Values estimated by a neural network (not first-principles results).

With ML-r2SCAN+rVV10 with HSE06 band edges, we obtain for monoclinic TiS3 (001) deposited on rhombohedral LaCuO2 (01-12) a VBO (TiS3 relative to LaCuO2) of 0.1 eV.
Calculations on a Ge atom occupying a Mg lattice site in magnesium cobalt sulfide (space group #227) with ML-HSE (remark: further charges may be stable) yield an acceptor level (0/-) above Ev of 2.1 eV.
Calculations on Cs3 Cu1 I2 Te2 Zn1 (space group #4) with ML-HSE yield an estimated band-gap energy of 2.8 eV.
Calculations on Cs5 Nd3 Po10 Y2 (space group #157) with ML-r2SCAN+rVV10 yield a formation energy per atom of -1.4 eV/atom.